Learned estimates of DFT results for real and hypothetical materials (not calculations)

Crystal & Space group & Method & Refractive index at 589 nm (across c) \\
\hline
chromium molybdenum oxide CrMoO6 & R-3 & ML-r2SCAN shifted to the HSE06 gap & 3.07 \\
francium tantalum fluoride FrTaF6 & R-3 & ML-r2SCAN shifted to the HSE06 gap with spin–orbit coupling & 1.51 \\
NaKSeF6 & P312 & ML-r2SCAN shifted to the HSE06 gap & 1.56 \\
BaB2Se4 & R-3 & ML-r2SCAN+rVV10 shifted to the HSE06 gap & 2.56 \\